Surrogate-model predictions for real and hypothetical materials (not calculations):

With ML-r2SCAN meta-GGA, we obtain for HfTi2Pd6 (Immm) a bulk modulus of 177 GPa.
With ML-r2SCAN meta-GGA, we obtain for Zr9SiNi16Pd (C2/m) a bulk modulus of 175 GPa.
With ML-r2SCAN meta-GGA, we obtain for Na2SiO3 (Cmc2_1) a bulk modulus of 69 GPa.
With ML-r2SCAN meta-GGA, we obtain for KEuSe2O8 (P-1) a bulk modulus of 38.7 GPa.
Calculations on Al2HfP (Cmcm) with ML-r2SCAN meta-GGA yield a bulk modulus of 118 GPa.
With ML-r2SCAN meta-GGA, we obtain for Cu2Hf3Ge3 (Cmcm) a bulk modulus of 149 GPa.
Calculations on Mo2Nb6W (P-1) with ML-r2SCAN meta-GGA yield a bulk modulus of 207 GPa.
With ML-r2SCAN meta-GGA, we obtain for AuPd2Pt (I4/mmm) a bulk modulus of 197 GPa.
Calculations on GeSb2O7 (P2_1/c) with ML-r2SCAN+rVV10 yield a bulk modulus of 181 GPa.
Calculations on CuMg3Br8 (C2/m) with ML-r2SCAN+U yield a bulk modulus of 17.2 GPa.
Calculations on C22H22CaN8O6S2 (P-1) with ML-r2SCAN+rVV10 yield a bulk modulus of 16.7 GPa.
With ML-r2SCAN meta-GGA, we obtain for InYbF6 (P2_1/m) a bulk modulus of 84 GPa.
Calculations on AgGaAl4Te7 (P2_13) with ML-r2SCAN+rVV10 yield a bulk modulus of 26.9 GPa.
Calculations on YbNaSiO4 (Pnma) with ML-r2SCAN meta-GGA yield a bulk modulus of 109 GPa.
With ML-r2SCAN+rVV10, we obtain for Fe7Ta14SmYbSe38 (R3m) a bulk modulus of 46.2 GPa.
With ML-r2SCAN meta-GGA, we obtain for Al4Cu3Te4AuSe4 (R3) a bulk modulus of 60 GPa.
Calculations on Ag2MgSc (Fm-3m) with ML-r2SCAN meta-GGA yield a bulk modulus of 80 GPa.
With ML-r2SCAN meta-GGA, we obtain for CuCo6V (P4/mmm) a bulk modulus of 192 GPa.
Calculations on Ga3Ba4Si (Pmm2) with ML-r2SCAN meta-GGA yield a bulk modulus of 25.8 GPa.
With ML-r2SCAN meta-GGA, we obtain for AuCaSb (F-43m) a bulk modulus of 65 GPa.
Calculations on InZn6Ba12 (P-4m2) with ML-r2SCAN meta-GGA yield a bulk modulus of 14.9 GPa.
With ML-r2SCAN meta-GGA, we obtain for ZrKRb2SeClF4 (P4mm) a bulk modulus of 22.0 GPa.
Calculations on La2SrC6 (P2_1) with ML-r2SCAN meta-GGA yield a bulk modulus of 80 GPa.
Calculations on IrTi11O24 (P2) with ML-r2SCAN+U yield a bulk modulus of 219 GPa.
With ML-r2SCAN meta-GGA, we obtain for Nb6ZrN8 (Fm-3m) a bulk modulus of 295 GPa.
Calculations on Pd2Ag3Fe4Cs2Fr4 (Pbcm) with ML-r2SCAN meta-GGA yield a bulk modulus of 18.0 GPa.
Calculations on Ga2SiF6 (Pnnm) with ML-r2SCAN meta-GGA yield a bulk modulus of 12.7 GPa.
With ML-r2SCAN+U, we obtain for Nb3AsP6O24 (R3) a bulk modulus of 49.9 GPa.
Calculations on Al2SiO4F2 (P4_2/mnm) with ML-r2SCAN meta-GGA yield a bulk modulus of 206 GPa.
Calculations on KMg12O10F5 (P4/mmm) with ML-r2SCAN meta-GGA yield a bulk modulus of 112 GPa.
Calculations on HfZr2Sn2 (P4/mbm) with ML-r2SCAN meta-GGA yield a bulk modulus of 114 GPa.
With ML-r2SCAN meta-GGA, we obtain for Nb2ThSr2TeO12 (C2/c) a bulk modulus of 104 GPa.